Estimates, from a fitted model

For each compound: ML-estimated enthalpy of formation [eV atom⁻¹]; ML-estimated thermal conductivity κ [W/(cm K)]; ML-estimated Debye temperature [K]; ML-estimated highest optical mode frequency [cm⁻¹]
MoWO6 -2.06 0.0470 367 1036
Sr6RuO8 -2.76 0.0285 407 524
Zn2Ge -0.04 0.214 321 188
Be0.9Co0.1SbO5.5H4 -1.52 0.0264 480 2862
Ba3Dy5 -0.03 0.0451 131 108
CsH3(SiO3)2 -2.27 0.0149 322 2543
NdGd2 -0.08 0.069 169 118
MgAs (P63/mmc, #194) -0.59 0.0239 320 299
InClO -1.70 0.063 242 600
AgBrH2O -0.75 0.0074 178 2180
Pr2Mn17 -0.05 0.0365 354 306
GdPd2 -0.86 0.168 233 205
DyFeTe3 (Pnma) -0.84 0.0099 187 202
CaErGa2 -0.58 0.149 271 206
Ba4IrO6 -2.46 0.0162 277 583
GaOF (Pmmn, #59) -2.60 0.128 523 764